At the ML-r²SCAN level, SnZrMg14 in #191 shows a position of the lowest plasmon resonance of 11.6 eV.
According to ML-r²SCAN+rVV10, Sr5As3F in #140 has a basal-plane hole effective mass of 0.50 mₑ.
According to ML-r²SCAN+U+rVV10, RbInVBr6 in P-31c has a m_n* parallel to the (001) plane of 1.08 mₑ.
According to ML-r²SCAN, In8C in #166 has a reflectance at a wavelength of 633 nm of 78.7 %.
At the ML-r²SCAN level, FeTcO3 in Imm2 shows an absolute spin polarisation at the Fermi level of 0.7 %.
At the ML-r²SCAN level, AuBi2 in Pa-3 shows an average phonon frequency of 76 cm⁻¹.
According to ML-r²SCAN, Au2Rh3Ag3GdCa4 in #82 has a Debye temperature of 221 K.
At the ML-r²SCAN level, BiIrTm in #62 shows a reflectance at a wavelength of 450 nm of 43.2 %.